* Zr6CrMg2 (space group P-62m): ML-r²SCAN plasma frequency 2.3 eV
* Mn2GaSiGe2 (space group P21/m): ML-r²SCAN plasma frequency 2.3 eV
* Sr4LaPt5 (space group P4/mmm): ML-r²SCAN plasma frequency 3.6 eV
* Ca3La3Co2Ni2Ge8 (space group I-4m2): ML-r²SCAN plasma frequency 2.2 eV
* BaInBi2As3 (space group P21): ML-r2SCAN+rVV10 plasma frequency 1.2 eV
* Zr2Pd2Al (space group C2/c): ML-r²SCAN plasma frequency 2.7 eV
* BaYLi2In4 (space group Amm2): ML-r²SCAN plasma frequency 2.9 eV
* MgZn6Au (space group P4/mmm): ML-r²SCAN plasma frequency 8.4 eV
* TiFeSb (space group Pnma): ML-r²SCAN plasma frequency 1.8 eV
* CaMg7Ni5 (space group Imm2): ML-r²SCAN plasma frequency 3.7 eV
* Fe3Cu15Bi2Pd12Pt2 (space group P4mm): ML-r²SCAN plasma frequency 3.9 eV
* NiPt2Ir (space group Cm): ML-r²SCAN plasma frequency 5.1 eV